Rough figures, taken from calculations and perturbed at random

Q: What does approximate HSE06 hybrid DFT give for a Cl substitutional on O adjacent to a H interstitial (Cl_O–H_i) in cuprite (Cu2O)?
A: The binding energy of the complex (positive if bound) for Cl_O⁺ + H_i⁰ → (Cl_O–H_i)⁺ is 0.54 eV.

Q: What does approximate HSE06 hybrid DFT give for C on O's site next to Cl on O's site in α-Al2O3 (R-3c)?
A: The ε(+/0) − Ev is 3.44 eV.

Q: What does approximate r2SCAN meta-GGA give for Ag migration by the interstitial mechanism in Sc2O3 (Ia-3) (bixbyite, charge +1)?
A: The E_mig for 3D diffusion is 1.2 eV.

Q: What does approximate HSE06 hybrid DFT give for Be on Si's site next to Ti on Si's site in 4H-SiC (P63mc)?
A: The ε(-/2-) − Ev is 0.97 eV.